Task: estimate the ML-r2SCAN meta-GGA result for GdCu$_{3}$O$_{6}$ (space group P2$_{1}$2$_{1}$2$_{1}$).
Answer: highest magnetic moment on any atom 6.9 Bohr magnetons